Estimated by a model fitted to DFT

CrO2(100) [P42/mnm]/NbPd3(101) [I4/mmm] by ML-estimated r2SCAN+rVV10 → work of separation per unit area 3.59 J/m^2